Estimates for ideal, clean interfaces

crystal & functional & remark & result \\
\hline
Ce(001)/HfSi$_{2}$(111) & ML-estimated r2SCAN+rVV10 & this method has passed no lab check, and failed one on pairs that react & reversible work per unit area to separate the interface into two free surfaces 3.02 J m⁻² \\
P4/mbm Mo3B2(201) on P-43m Cu3TaTe4(110) & ML-estimated r2SCAN+rVV10 & this method failed a lab check: work of separation & work per unit area to separate the interface into two free surfaces 1.44 J m⁻² \\